Formula	Space group	Case	Functional	Remark	Result
Ta	Im-3m	dilute Nb solute	ML-r2SCAN meta-GGA	-	solution energy relative to the elemental solute 0.06 eV
HfZnGeAs glass (atomic ratio Hf:Zn:Ge:As = 52:15:16:17)	-	-	ML-r2SCAN+rVV10	a learned potential made the glass	formation energy E_f -0.54 eV per atom